junction between Ge0.40625Si0.59375 and Ge0.28125Si0.71875, coherently strained to (110)-oriented Si by ML-HSE06 + SOC (remark: this method failed a lab check) -> conduction band offset (Si0.71875Ge0.28125 relative to Si0.59375Ge0.40625) 0.0 eV
junction between In0.875Ga0.125As0.75Sb0.25 and In0.0625Al0.9375As0.3125Sb0.6875, coherently strained to (001)-oriented GaSb by ML-HSE06 + SOC (remark: this method failed a lab check) -> conduction band offset (In0.0625Al0.9375As0.3125Sb0.6875 relative to In0.875Ga0.125As0.75Sb0.25) 1.2 eV
junction between GaAs and Ga0.875Al0.125As, coherently strained to (110)-oriented InP by ML-HSE06 + SOC (remark: this method failed a lab check) -> conduction band offset (Al0.125Ga0.875As relative to GaAs) 0.1 eV
junction between HgTe and Ga0.9375In0.0625Sb, coherently strained to (001)-oriented InP by ML-HSE06 + SOC (remark: this method failed a lab check) -> conduction band offset (In0.0625Ga0.9375Sb relative to HgTe) 0.8 eV
junction between Ga0.875Al0.125P and Ga0.4375Al0.5625Sb, coherently strained to (001)-oriented In0.125Al0.875Sb by ML-HSE06 + SOC (remark: this method failed a lab check) -> conduction band offset (Al0.5625Ga0.4375Sb relative to Al0.125Ga0.875P) 1.1 eV
junction between Ga0.625In0.375As and In0.4375Ga0.5625As0.9375P0.0625, coherently strained to (001)-oriented InP by ML-HSE06 + SOC (remark: this method failed a lab check) -> conduction band offset (In0.4375Ga0.5625As0.9375P0.0625 relative to In0.375Ga0.625As) 0.0 eV
junction between Ga0.3125In0.6875P and AlSb0.125P0.875, coherently strained to (001)-oriented AlAs0.875Sb0.125 by ML-HSE06 + SOC (remark: this method failed a lab check) -> conduction band offset (AlP0.875Sb0.125 relative to In0.6875Ga0.3125P) -0.2 eV
junction between AlP0.875As0.125 and GaAs, coherently strained to (001)-oriented Al0.25Ga0.75P by ML-HSE06 + SOC (remark: this method failed a lab check) -> conduction band offset (GaAs relative to AlAs0.125P0.875) 0.5 eV
junction between Ga0.6875In0.3125As and Al0.0625In0.9375As, coherently strained to (001)-oriented InP by ML-HSE06 + SOC (remark: this method failed a lab check) -> conduction band offset (In0.9375Al0.0625As relative to In0.3125Ga0.6875As) -0.1 eV
junction between Al0.3125Ga0.6875As0.5P0.5 and AlAs, coherently strained to (110)-oriented GaAs by ML-HSE06 + SOC (remark: this method failed a lab check) -> conduction band offset (AlAs relative to Al0.3125Ga0.6875As0.5P0.5) -0.2 eV
junction between InAs and Cd0.8125Mg0.1875S0.9375Se0.0625, coherently strained to (110)-oriented InAs by ML-HSE06 + SOC (remark: this method failed a lab check) -> conduction band offset (Cd0.8125Mg0.1875S0.9375Se0.0625 relative to InAs) 0.4 eV
junction between Si0.28125Ge0.65625Sn0.0625 and Ge0.90625Si0.09375, coherently strained to (001)-oriented Ge by ML-HSE06 + SOC (remark: this method failed a lab check) -> conduction band offset (Si0.09375Ge0.90625 relative to Si0.28125Ge0.65625Sn0.0625) 0.0 eV
junction between In0.125Ga0.875As0.9375P0.0625 and In0.3125Al0.6875As0.25P0.75, coherently strained to (110)-oriented Ge by ML-HSE06 + SOC (remark: this method failed a lab check) -> conduction band offset (In0.3125Al0.6875As0.25P0.75 relative to In0.125Ga0.875As0.9375P0.0625) 0.2 eV
junction between GaP0.125As0.875 and Ge, coherently strained to (001)-oriented Si0.75Sn0.25 by ML-HSE06 + SOC (remark: this method failed a lab check) -> conduction band offset (Ge relative to GaAs0.875P0.125) -0.1 eV
junction between ZnSe and In0.3125Al0.4375Ga0.25As0.3125P0.6875, coherently strained to (001)-oriented GaP by ML-HSE06 + SOC (remark: this method failed a lab check) -> conduction band offset (In0.3125Al0.4375Ga0.25As0.3125P0.6875 relative to ZnSe) -0.2 eV
Si0.90625Ge0.03125Sn0.0625/AlAs0.3125P0.5625Sb0.125 on InP(110) by ML-HSE06 + SOC (remark: this method failed a lab check) -> conduction band offset (AlAs0.3125P0.5625Sb0.125 relative to Si0.90625Ge0.03125Sn0.0625) 0.4 eV
In0.1875Al0.25Ga0.5625As/Al0.0625Ga0.9375As on GaAs(001) by ML-HSE06 + SOC (remark: this method failed a lab check) -> conduction band offset (Al0.0625Ga0.9375As relative to In0.1875Al0.25Ga0.5625As) 0.0 eV
junction between In0.125Ga0.875P0.9375Sb0.0625 and Ge, coherently strained to (001)-oriented Si by ML-HSE06 + SOC (remark: this method failed a lab check) -> conduction band offset (Ge relative to In0.125Ga0.875P0.9375Sb0.0625) -0.1 eV
junction between Al0.75Ga0.25As0.9375Sb0.0625 and Al0.5625In0.4375As, coherently strained to (001)-oriented GaP by ML-HSE06 + SOC (remark: this method failed a lab check) -> conduction band offset (In0.4375Al0.5625As relative to Al0.75Ga0.25As0.9375Sb0.0625) 0.0 eV
AlAs0.25Sb0.75/AlAs0.625Sb0.375 on GaAs(001) by ML-HSE06 + SOC (remark: this method failed a lab check) -> conduction band offset (AlAs0.625Sb0.375 relative to AlAs0.25Sb0.75) 0.1 eV
junction between Al0.875In0.125N and Zn0.8125Cd0.1875O, coherently strained to (0001)-oriented In0.0625Ga0.9375N by ML-HSE06 + SOC (remark: this method failed a lab check) -> conduction band offset (Cd0.1875Zn0.8125O relative to In0.125Al0.875N) -1.4 eV
In0.5625Ga0.4375P/InP on In0.5Al0.5As(001) by ML-HSE06 + SOC (remark: this method failed a lab check) -> conduction band offset (InP relative to In0.5625Ga0.4375P) -0.2 eV
junction between Ga0.625In0.375P and GaAs, coherently strained to (001)-oriented AlAs0.8125Sb0.1875 by ML-HSE06 + SOC (remark: this method failed a lab check) -> conduction band offset (GaAs relative to In0.375Ga0.625P) -0.3 eV
junction between GaP and Al0.5625Ga0.4375P0.8125Sb0.1875, coherently strained to (110)-oriented GaAs by ML-HSE06 + SOC (remark: this method failed a lab check) -> conduction band offset (Al0.5625Ga0.4375P0.8125Sb0.1875 relative to GaP) 0.0 eV